Sc3Th6N8 (space group P-31m), (0001) surface plane
functional: ML-DFT (r2SCAN)
surface energy: 1.38 J/m2

Ba5InZn4 (space group P4/mmm)
functional: ML-DFT (r2SCAN)
plasma frequency: 3.91 eV

SrSnF4 (space group I41/a)
functional: ML-DFT (r2SCAN)
static permittivity: 28.1

Sr3MoO6 (space group C2/m)
functional: ML-DFT (r2SCAN)
shear modulus: 37.8 GPa

Mg2HfSnO6 (space group R3)
functional: ML-DFT (r2SCAN)
remark: without LO-TO splitting
top optical phonon: 722 cm-1

distrontium titanate (space group I41/acd), (110) surface plane
functional: ML-DFT (r2SCAN)
ionization energy: 5.59 eV

Sr2GaSnP (space group P21/m), Sn on P's site, in the growth that favours it most
functional: ML-r²SCAN+rVV10 with HSE06 band edges
remark: further charges may be stable
formation energy with Fermi level in mid gap: 1.26 eV

cubic K2O(111) covered by orthorhombic SrHfO3(001)
functional: ML-r²SCAN+rVV10
remark: this method failed a lab check
work of separation: 0.46 J/m²

Ca2CoP2 (space group Ibam)
functional: ML-DFT (r2SCAN)
energy of formation: -1.01 eV/atom

CoSeO3·H2O (space group P21/c)
functional: ML-r²SCAN+U+rVV10
remark: without LO-TO splitting
top optical phonon: 3618 cm-1

MnPdPt (space group Pnma)
functional: ML-DFT (r2SCAN)
plasma frequency: 3.35 eV

In3Ta2O4 (space group R-3m)
functional: ML-r²SCAN+rVV10
estimated band gap: 0.00 eV

BaSr6Y2Mg3 (space group Cmc21), Ba and Y on each other's sites, charge: 0
functional: ML-DFT (r2SCAN)
energy to exchange two nearby atoms: 0.08 eV

Hg16Cd15TcO16Te16 (space group P1)
functional: ML-DFT (r2SCAN)
shear modulus: 12.6 GPa

Ni3CuH (space group Pm-3m)
functional: ML-DFT (r2SCAN)
bulk modulus: 201 GPa

Mn6Sc2S9 (space group P-31m)
functional: ML-DFT (r2SCAN)
remark: without LO-TO splitting
top optical phonon: 328 cm-1

As(01-12) contact to 1L Sb2Te3
functional: ML-r²SCAN+rVV10
unrelaxed work of separation: 0.35 J/m²

Al(111) contact to 1L TiS3
functional: ML-r²SCAN+rVV10
unrelaxed work of separation: 1.41 J/m²

Ga0.125In0.875As/AlSb0.5As0.5 heterojunction grown on GaAs(001)
functional: ML-HSE06 + SOC
remark: this method failed a lab check
electron barrier from the first layer into the second: 0.66 eV

LiAgCl4 (space group C2/c), (111) surface
functional: ML-DFT (r2SCAN)
adsorption energy of NH3 by r2SCAN: -0.95 eV

Rb2Ba2NpSe6 (space group C2)
functional: ML-hybrid DFT (HSE06)
estimated band gap: 1.55 eV

CuCa3CdO5 (space group P-1)
functional: ML-DFT (r2SCAN)
bulk modulus: 123 GPa

Zr2Si/CdSe(0001) stack
functional: ML-r²SCAN with HSE06 band edges
remark: this method failed a lab check
electron barrier: -0.54 eV

K4UPu3Te8 (space group R-3m)
functional: ML-hybrid DFT (HSE06)
estimated band gap: 0.89 eV